Surrogate-model predictions

formula; functional; remark; work of separation [J m-2]
rhombohedral SrSn2As2(0001) on Co2Si-type Ni2Ge(001); ML-estimated r²SCAN+rVV10; -; 1.83
B35 CoSn(10-10) on orthorhombic SrSn(111); ML-estimated r²SCAN+rVV10; -; 1.64
orthorhombic ScGe2(021) on monoclinic MgGeO3(110); ML-estimated r²SCAN+rVV10; this method failed a lab check: work of separation; 0.97
cubic ZrB12(111) on body-centered cubic Nb(110); ML-estimated r²SCAN+rVV10; -; 5.99
B2 SmRh(100) on C11b TaNi2(001); ML-estimated r²SCAN+rVV10; -; 4.26
Pm-3m LaMg(100) on I-42d ZnSiAs2(100); ML-estimated r²SCAN+rVV10; this method failed a lab check: work of separation; 2.67
cubic SrTl(110) on cubic GeTe(100); ML-estimated r²SCAN+rVV10; this method failed a lab check: work of separation; 1.12
interface between Y(0001) and Ta2O5(111) (B-type pentoxide structure); ML-estimated r²SCAN+rVV10; this method failed a lab check: a work of adhesion's change between two substrates; 2.67
interface between Pt(001) and CoO-terminated PtCoO2(01−11) (delafossite structure); ML-estimated r²SCAN+rVV10; this method has passed no lab check, and failed one on pairs that react; 2.87
AlB2-type ThNi2(10-11) on cubic SrTiO3(110); ML-estimated r²SCAN+rVV10; this method failed a lab check: work of separation; 1.66
face-centered cubic Al(110) on antifluorite Ir2P(100); ML-estimated r²SCAN+rVV10; -; 5.68
Im-3m Nb(100) on I41md NbP(103); ML-estimated r²SCAN+rVV10; -; 4.02
cubic YZn(100) on hexagonal close-packed Lu(10-10); ML-estimated r²SCAN+rVV10; -; 2.68
orthorhombic TiGe2(111) on MAX-phase Ti2GaN(0001); ML-estimated r²SCAN+rVV10; -; 3.8
hexagonal WC(10-11) on hexagonal Cr2AlC(0001); ML-estimated r²SCAN+rVV10; -; 5.22
interface between Au(001) and ZnAl2O4(001) (spinel structure); ML-estimated r²SCAN+rVV10; this method failed a lab check: a work of adhesion's change between two substrates; 0.78
P4/nmm NdSF(001) on R-3m Sr3P2O8(0001); ML-estimated r²SCAN+rVV10; -; 0.44
trigonal Ni2In3(0001) on orthorhombic ZrSi(001); ML-estimated r²SCAN+rVV10; -; 1.99
L12 ScRh3(100) on β-ZrMo2O8(001); ML-estimated r²SCAN+rVV10; this method failed a lab check: work of separation; 2.1
Im-3m Nb(111) on Fm-3m K2O(111); ML-estimated r²SCAN+rVV10; this method failed a lab check: work of separation; 2.09
rutile-type RuO2(110) on orthorhombic Ag2BaSnS4(001); ML-estimated r²SCAN+rVV10; this method failed a lab check: work of separation; 0.87
cubic ScPd3(111) on layered perovskite Ca3Ti2O7(110); ML-estimated r²SCAN+rVV10; this method failed a lab check: work of separation; 1.43
hexagonal WN(0001) on cubic LaPb3(100); ML-estimated r²SCAN+rVV10; -; 3.51
MgCu2-type ScNi2(110) on full-Heusler Co2MnGe(110); ML-estimated r²SCAN+rVV10; -; 4.08
Pm-3m SrHg(100) on P63/mmc WSe2(0001); ML-estimated r²SCAN+rVV10; this method failed a lab check: work of separation; 1.07
orthorhombic PdSi(101) on trigonal CaMg2Bi2(0001); ML-estimated r²SCAN+rVV10; this method failed a lab check: work of separation; 1.52
I4/m Hf5Te4(100) on F-43m CuI(110); ML-estimated r²SCAN+rVV10; this method failed a lab check: work of separation; 0.54
R-3m KLaS2(10-14) on Pm-3m BaZrO3(100); ML-estimated r²SCAN+rVV10; -; 1.67
hexagonal Zr5Al3C(0001) on hexagonal AuSn(0001); ML-estimated r²SCAN+rVV10; -; 3.12
P4/mmm CoPt(100) on I4mm Pb2ZrTiO6(100) [perovskite (110)]; ML-estimated r²SCAN+rVV10; this method failed a lab check: work of separation; 1.62
tetragonal TiAl(101) on orthorhombic NdBO3(101); ML-estimated r²SCAN+rVV10; this method failed a lab check: work of separation; 1.23
interface between La(001) and ZrSi2(001) (C49 structure); ML-estimated r²SCAN+rVV10; this method has passed no lab check, and failed one on pairs that react; 2.44